Estimated by a model fitted to DFT

formula; symmetry; system; theory; remark; result
A-type La₂O₃; -; iron-sodium pair (Fe_La–Na_La); ML-predicted HSE06; -; binding energy (positive if they attract) (between neutral defects) 0.6 eV
monoclinic ZrO₂; -; fluorine-tellurium pair (F_O–Te_O); ML-estimated HSE06; -; binding energy (positive if they attract) (between neutral defects) 0.58 eV
GaN; -; cobalt-nickel pair (Coᵢ–Niᵢ); ML-HSE06; -; binding energy (positive if they attract) (Fermi level at the conduction band's bottom) 0.32 eV
diamond cubic Si; Fd-3m; Pd on Si's site next to Sb on Si's site; surrogate HSE06; -; binding energy (positive if they attract) (Pd_Si(-1) + Sb_Si(+1) + e⁻ → Pd_Si–Sb_Si(-1)) 0.69 eV
CuAu-I ordered InGaAs2; P-4m2; interstitial Be next to interstitial O, an ordered alloy; ML-HSE06; -; binding energy (positive if they attract) (Be_i(+2) + O_i(0) + 2 e⁻ → Be_i–O_i(0)) 0.48 eV
rutile TiO₂; P4₂/mnm; migration of the phosphorus interstitial, triply positive; ML-predicted r²SCAN; -; migration barrier 1.27 eV
monoclinic ordered Hf₀.₅Zr₀.₅O₂; Pc; silicon-manganese pair (Si_Hf–Mnᵢ), an ordered alloy; ML-HSE06; shallow levels aren't counted; transition level below conduction band (+1/0) 1.78 eV
GaP; F-43m; Lu migration by the vacancy mechanism, zinc-blende, on Ga's site, paired with a vacancy of Ga, charge -3; ML-r²SCAN; -; migration barrier 2.27 eV
zinc blende ZnS; F4̄3m; migration of the tungsten interstitial, net charge +4; ML-r²SCAN; -; migration barrier 1.48 eV
Ge; -; migration of the bismuth interstitial, singly negative; surrogate r²SCAN; -; migration barrier 1.17 eV
monoclinic InGaZnO₄; P2/m; sodium-vacancy pair (Na_Ga–V_O), an ordered alloy; surrogate HSE06; shallow levels aren't counted; transition level above valence band (+1/0) 0.42 eV
4H-SiC; P6₃mc; lithium-copper pair (Li_C–Cuᵢ); ML-HSE06; -; binding energy (positive if they attract) (Li_C(-1) + Cu_i(+1) → Li_C–Cu_i(0)) 1.86 eV
wurtzite BeO; -; gallium-nickel pair (Ga_Be–Niᵢ); ML-estimated HSE06; -; binding energy (positive if they attract) (Ga_Be(-3) + Ni_i(-2) → Ga_Be–Ni_i(-5)) -0.03 eV
2H-MoS₂; -; tantalum-chlorine pair (Ta_Mo–Clᵢ); surrogate HSE06; -; binding energy (positive if they attract) (Ta_Mo(-1) + Cl_i(0) → Ta_Mo–Cl_i(-1)) 0.35 eV
AlN; -; boron-tungsten pair (B_Al–W_Al); estimated HSE06; -; binding energy (positive if they attract) (B_Al(0) + W_Al(+2) → B_Al–W_Al(+2)) 0.34 eV
cubic diamond (C); -; aluminum-tellurium pair (Al_C–Te_C); surrogate HSE06; -; binding energy (positive if they attract) (Al_C(-1) + Te_C(0) → Al_C–Te_C(-1)) 0.18 eV
MgO; Fm-3m; Zn on Mg's site next to Zn on Mg's site; ML-predicted HSE06; -; binding energy (positive if they attract) (Zn_Mg(0) + Zn_Mg(+1) → Zn_Mg–Zn_Mg(+1)) 0.26 eV
baddeleyite-type HfO₂; -; carbon-copper pair (C_Hf–Cu_Hf); ML-predicted HSE06; shallow levels aren't counted; transition level above valence band (+2/+1) 0.4 eV
rutile GeO₂; -; selenium-manganese pair (Se_O–Mnᵢ); ML-estimated HSE06; -; binding energy (positive if they attract) (Se_O(0) + Mn_i(0) → Se_O–Mn_i(0)) 0.24 eV
quartz (SiO₂); P3₂21; carbon-calcium pair (C_Si–Ca_Si); ML-HSE06; -; binding energy (positive if they attract) (C_Si(0) + Ca_Si(-2) → C_Si–Ca_Si(-2)) 1.13 eV
tetragonal rutile SnO₂; -; yttrium-chlorine pair (Y_Sn–Clᵢ); ML-predicted HSE06; -; binding energy (positive if they attract) (Y_Sn(0) + Cl_i(+2) → Y_Sn–Cl_i(+2)) 1.04 eV
cubic BAs; -; fluorine-hydrogen pair (F_As–Hᵢ); ML-predicted HSE06; -; binding energy (positive if they attract) (F_As(0) + H_i(0) → F_As–H_i(0)) 2.58 eV
GaSb; -; chlorine-vacancy pair (Cl_Sb–V_Ga); ML-HSE06; -; binding energy (positive if they attract) (between neutral defects) 2.37 eV
GaAs; -; chlorine-sodium pair (Cl_As–Naᵢ); surrogate HSE06; -; binding energy (positive if they attract) (between neutral defects) 0.29 eV